Machine-learning estimates, not calculations

## monoclinic hafnium(IV) oxide, C diffusing interstitially, +2 charge state
ML-HSE06 hybrid DFT results
migration barrier: 1.43 eV

## 4H-carborundum, C–Ti complex (C$_{Si}$–Ti$_{Si}$)
ML-HSE06 hybrid DFT results
E$_{bind}$ (isolated defects minus complex) for C$_{Si}^{×}$ + Ti$_{Si}$′ -> (C$_{Si}$–Ti$_{Si}$)′: 0.26 eV